Estimates from a network trained on simulations

With ML-RPBE, we obtain for a (0001) slab of Hf4VTe8 (P63/mmc, #194) an adsorption energy of OH by RPBE of -1.57 eV.
With ML-RPBE, we obtain for a (111) slab of TaC (tantalum monocarbide) (Fm-3m, #225) an adsorption energy of CO by RPBE of -2.18 eV.
Calculations on a (210) slab of Co2CuGe2 (Pmma, #51) with ML-RPBE yield an adsorption energy of N by RPBE of 0.40 eV.
With an ML model of the study of adsorption in HSE06+D4 (starting from r2SCAN's structures), we obtain for a (0001) slab of Pd6Se (P-31c, #163) an adsorption energy of S by HSE06+D4 of -1.93 eV.